{"formula": "BaIn2O4", "sg": "Fd-3m", "xc": "ML-r2SCAN meta-GGA", "electron Frohlich coupling": 1.34}